Surrogate-model predictions

We ran ML-estimated HSE06 on the nearest-neighbour pair of a single F interstitial and a single Ni atom replacing Si in 4H-SiC (remark: shallow levels aren't counted) and found that its thermodynamic -2/-3 level above the valence band is 2.74 eV.

When Si on Al's site next to interstitial Cu in alpha-Al2O3 in R-3c is calculated with surrogate HSE06 (remark: shallow levels aren't counted), the (+2/0) level measured from the valence band maximum is 5.88 eV.

When the S-on-N substitution directly beside Sr on the Al sublattice in wurtzite AlN is calculated with surrogate HSE06 (remark: shallow levels aren't counted), the transition level above valence band (+1/0) is 0.88 eV.

We ran ML-estimated HSE06 on N on O's site next to interstitial Li in rock-salt MgO (remark: shallow levels aren't counted) and found that its transition level above valence band (+2/+1) is 0.55 eV.

When As replacing a Hf atom paired with Sc in place of one Hf atom in HfO2 in Pca21 is calculated with ML-estimated HSE06 (remark: shallow levels aren't counted), the ε(+1/0) above the valence band maximum is 0.68 eV.

We ran ML-predicted HSE06 on interstitial Cr adjacent to Na on the Si sublattice in α-quartz SiO2 (remark: shallow levels aren't counted) and found that its -2/-3 level, VBM-referenced is 7.21 eV.